Output of a DFT surrogate for real and hypothetical materials (not simulated directly):

[ML-r²SCAN] vanadium ruthenium silicide (V2Ru5Si) (No. 55): T_lum (film thickness 10 nm) = 7.59 %